Learned estimates of DFT results for possibly hypothetical materials (not simulated directly)

## bilayer PFeTe3
ML-r²SCAN+rVV10 results
remark: this method failed a lab check
work of separation: 0.321 J/m²

## film of trigonal CaMg2As2(0001) on trigonal Ge2Sb2Te5(0001)
ML-r²SCAN+rVV10 results
remark: this method failed a lab check
work of separation: 0.44 J/m²

## Sr3Sn2S5 in #2
ML-r²SCAN+rVV10 results
shear modulus: 24.7 GPa

## NaTaO3/NaSbO3 heterostructure on a (001) NdScO3 substrate
an ML model of a dielectric-dependent hybrid + spin-orbit coupling results
remark: this method failed a lab check
electron barrier from the first layer into the second: -1.62 eV